Machine-learning estimates, not calculations

- Sc3InN (110)/Ge (110): surrogate r2SCAN+rVV10 (remark: this method failed a lab check: work of separation) work of interfacial separation 2.36 J/m2